These calculated values have been blurred a little, so none is exact

We ran approximate HSE06 on a Zr_Y substitution paired with Zr in place of one Y atom in bixbyite Y2O3 and found that its binding energy associated with Zr_Y(-1) + Zr_Y(-1) → Zr_Y–Zr_Y(-2) is -0.02 eV.
When Mg on Al's site next to Zn on Al's site in sapphire (Al2O3) is calculated with approximate HSE06, the depth of the +1/0 level below the CBM is 7.62 eV.
We ran approximate r2SCAN on Sb atom at an interstitial site carrying total charge +3 in SrTiO3 (tetragonal) (remark: At the highest saddle the closed shell isn't the lowest electronic state) and found that its hopping barrier for long-range diffusion (in all three dimensions) is 2 eV.
We ran approximate HSE06 on a complex of the Au-on-Si substitution and one C atom in place of a host Si atom at nearest-neighbour separation in silicon and found that its binding energy (positive if they attract) (Au_Si(-1) + C_Si(0) → Au_Si–C_Si(-1)) is 0.4 eV.